Machine-learning estimates, not calculations

Formula & Theory & Remark & Work of separation [J/m²] \\
\hline
P-6m2 WN(10-10) on top of Pnma BiCuS$_2$(001) & surrogate r²SCAN+rVV10 & this method failed a lab check: work of separation & 0.45 \\
I4/mmm Y2BiO2(101) on P-6m2 NbN(10-11) & surrogate r²SCAN+rVV10 & - & 2.44 \\
R-3m KPrO2(0001) on Cmce Ba2PdF6(100) & surrogate r²SCAN+rVV10 & - & 0.77 \\
P-42$_1$c Pd$_4$Se(001) on top of Pm-3m PrCd(100) & surrogate r²SCAN+rVV10 & - & 4.08 \\
Bi(0001) on TiSi2(010) (C54 structure) & surrogate r²SCAN+rVV10 & this method has passed no lab check, and failed one on pairs that react & 0.93 \\
Pm-3m ThRh$_3$(110) on top of P-3m1 Zr$_5$Te$_6$(10-11) & surrogate r²SCAN+rVV10 & - & 2.82 \\
P6/mmm VB2(10-12) on Fm-3m ZrC(100) & surrogate r²SCAN+rVV10 & - & 2.77 \\
film of CuPd(110) on CdF$_2$(111) & surrogate r²SCAN+rVV10 & this method failed a lab check: a work of adhesion's change between two substrates & 0.83 \\
Pnma NiGe(101) on top of P6$_3$/mmc Be(10-11) & surrogate r²SCAN+rVV10 & - & 3.26 \\
Fm-3m ZrN(100) on top of I4$_1$/amd Mo$_2$N(001) & surrogate r²SCAN+rVV10 & - & 2.33 \\
Im-3m Mo(100) on top of R-3m Y$_2$C(0001) & surrogate r²SCAN+rVV10 & - & 2.83 \\
R3m NiS(11-20) on top of I4/mcm Hf$_2$Si(101) & surrogate r²SCAN+rVV10 & - & 3.04 \\